Neural-network predictions (not calculations).

[ML-DFT (r2SCAN)] (1 0 1)-oriented Zn2K4Sb12Ge9 surface [P42/mmc]: surface energy γ = 0.41 J/m^2
[ML-DFT (r2SCAN)] (0 1 0)-oriented Ga7YN8 surface [Cm]: surface energy γ = 1.52 J/m^2